Estimates for ideal, clean interfaces

a Cd(0001)/LaScO₃(100) (orthorhombic perovskite type) stack was studied in surrogate r2SCAN+rVV10 (remark: this method failed a lab check: a work of adhesion's change between two substrates), where its work of separation equals 0.66 J/m2.
the cubic DyH₂(111)/tetragonal Sn(101) interface was studied in surrogate r2SCAN+rVV10, where its work of separation equals 1.34 J/m2.
Pm-3m NiAl(111) on F-43m CuBr(111)A was studied in surrogate r2SCAN+rVV10 (remark: this method failed a lab check: work of separation), where its work of separation equals 2.04 J/m2.
a Mg(0001)/ZnF₂(110) (rutile type) stack was studied in surrogate r2SCAN+rVV10 (remark: this method failed a lab check: a work of adhesion's change between two substrates), where its work of separation equals 1.19 J/m2.
Within surrogate r2SCAN+rVV10, the cubic Pd(100)/cubic VTc(110) interface is found to have a work of separation of 4.92 J/m2.
Within surrogate r2SCAN+rVV10, Tl(0001) on HfSi2(101) (C49 structure) (remark: this method has passed no lab check, and failed one on pairs that react) is found to have a work of separation of 1.31 J/m2.
the cubic Co₂FeAl(100)/cubic NdSb(100) interface was studied in surrogate r2SCAN+rVV10, where its work of separation equals 2.4 J/m2.
Within surrogate r2SCAN+rVV10, the hexagonal Ti₅Si₃(101̄0)/hexagonal MnSb(101̄0) interface is found to have a work of separation of 2.71 J/m2.